| crystal | space group | functional | ε2^inter(1.5 eV) |
|---|---|---|---|
| TiPd₅Zn₄ | P4/mmm | ML-DFT (r2SCAN) | 21 |
| Sr₃MgSc₆Zn₉Rh₈ | R3̄m | ML-DFT (r2SCAN) | 21 |
| SrMg₂Au₂In₂ | R3̄m | ML-DFT (r2SCAN) | 13 |
| Cu2AgZn3 | P4/mmm | ML-DFT (r2SCAN) | 1.9 |
| Y₂Pd₃AgAl₄ | P4̄m2 | ML-DFT (r2SCAN) | 13 |
| Ni₁₃Pd₈Pt₁₅ | P4₂/mcm | ML-DFT (r2SCAN) | 31 |
| Y₂Ir₅Ga₄ | Fmmm | ML-DFT (r2SCAN) | 22 |
| Y₄₈CrGeRh₁₄C₇ | P1̄ | ML-DFT (r2SCAN) | 20 |
| TaNb₄Ga₂W | P4₂/mmc | ML-DFT (r2SCAN) | 31 |
| SrMg₂Au₃ | Cmcm | ML-DFT (r2SCAN) | 21 |
| AuNiCuZn | F222 | ML-DFT (r2SCAN) | 19 |
| Ni₈Ga₂P | Immm | ML-DFT (r2SCAN) | 27 |